ML-r2SCAN+rVV10 predicts that amorphous Ge$_{22}$Sb$_{23}$P$_{15}$S$_{40}$ (remark: a learned potential made the glass) has a Young's modulus of 28.7 GPa.
ML-DFT (r2SCAN) predicts that the (101) surface of Ti2Ni2GaSb (space group I-42d) (from the bulk band edges) has an ionization potential of 4.44 eV.